Estimates, from a fitted model

Columns: ML-estimated static dielectric constant ε_s; ML-estimated Young's modulus [GPa]; ML-estimated formation energy [eV/atom]; ML-estimated band gap [eV]
TeF₆ (tellurium hexafluoride), 3.9 18.2 -2.07 6.9
As6 Ca4 Mg2 Sn1 Zn1, 18 81 -0.94 1.0
Ba2 O3 Pt1, 15 119 -2.26 1.2
Fe3 O13 Os2 Y3, 19 178 -2.39 0.78
Ga1 O3 Sc1, 15 237 -3.11 4.9
Cd2 Si1, 23 83 0.02 0.51
Ba4 Nb4 O15 Sr1, 53 155 -3.20 3.9
Li₂Cr₂O₇ (lithium dichromate), 7.5 46.1 -1.90 2.3
Cl4 Cr2 I9 Tc3, 7.0 21.8 -0.54 1.1
BaTi₀.₁₉Hf₀.₈₁O₃, 48 255 -3.65 3.9
As1 F1 O2 [Pm-3m], 10 83 -1.58 4.4
Ba3YNb3O12, 43 159 -3.28 4.0
Pb₀.₆Ca₀.₄SO₃, 17 54 -1.76 4.4
HfBe3Se5, 16 80 -1.10 1.7
Ca(OH)I, 7.7 33.7 -1.99 5.3
K₀.₈Rb₀.₂TaF₆ [R-3], 6.0 19.7 -3.41 7.7
I12 Li3 Nb4 O7 Tl3, 15 23.9 -1.44 1.9
Br3 Co1 Cs1, 6.5 18.5 -1.31 2.9
H2 Ho2 Mn2 O17 W3, 17 137 -2.40 2.3
KTbBr4, 7.0 18.4 -2.13 4.9
O8 Ta2 Ti1 Zn1, 30 199 -2.92 3.7
Dy1 O3 Zn1, 16 162 -2.80 4.0
Ca1 F7 I1 S1, 4.8 14.9 -2.26 4.2
Ca4 Lu1 Nd3 O10, 21 160 -3.54 5.2
Hf₀.₃₂Ti₀.₆₈PbO₃, 260 114 -2.59 3.7
Mg1 O8 Ta2 Ti1, 28 227 -3.16 3.7
Gd2 Mn1 O6 Zn1, 20 180 -2.90 2.3
Ti₀.₂₅Zr₀.₂₅Hf₀.₂₅Sn₀.₂₄₅Si₀.₀₀₅O₂, 27 201 -3.17 3.7
Na₀.₉K₁.₁CrO₄, 6.8 39.6 -2.04 2.6
Sr3Ta2CuO9, 27 179 -3.02 2.7
K3C2I11, 7.4 11.0 -0.45 2.4
Ca1 K2 O2, 11 64 -2.08 4.4